Estimates for ideal, clean interfaces

Crystal, Method, Remark, Work of separation [J/m²]
Im-3m Na(110) on P-3m1 CaMg2Bi2(0001), ML-estimated r²SCAN+rVV10, this method failed a lab check: work of separation, 0.5
NbSe2(0001)/Na3Sb(0001) stack, ML-estimated r²SCAN+rVV10, this method failed a lab check: work of separation, 0.76
ZrRu(100)/Nb2Se(001) stack, ML-estimated r²SCAN+rVV10, -, 2.82
Co2Al9(101)/LaMg2(111) stack, ML-estimated r²SCAN+rVV10, -, 2.74
MgAu(110)/YIr2(110) stack, ML-estimated r²SCAN+rVV10, -, 2.85
hexagonal Co(10-10)/Cu2SnTe3(010) stack, ML-estimated r²SCAN+rVV10, -, 1.64
hexagonal CdS(11-20)/KCl(100) stack, ML-estimated r²SCAN+rVV10, -, 0.24
RuSi(100)/KPrTe2(10-14) stack, ML-estimated r²SCAN+rVV10, -, 1.43
Fm-3m Pt(100) on Im-3m Li(110), ML-estimated r²SCAN+rVV10, -, 4.21
Pm-3m LiTl(110) on Pm-3m TbZn(110), ML-estimated r²SCAN+rVV10, -, 1.84
SiSe2(100)/LiCoO2(10-14) stack, ML-estimated r²SCAN+rVV10, -, 0.32
R-3m HgIn(01-12) on Pnnm InS(010), ML-estimated r²SCAN+rVV10, this method failed a lab check: work of separation, 0.68
P4/mbm Nb3B2(100) on I4/mmm TiAl3(112), ML-estimated r²SCAN+rVV10, -, 3.91
Pa(101)/TaB2(10-11) stack, ML-estimated r²SCAN+rVV10, -, 3.94
V3B2(110)/SrMg2Sb2(0001) stack, ML-estimated r²SCAN+rVV10, this method failed a lab check: work of separation, 2.13
C2/c Cu6Sn5(100) on Fm-3m Ag(110), ML-estimated r²SCAN+rVV10, -, 1.83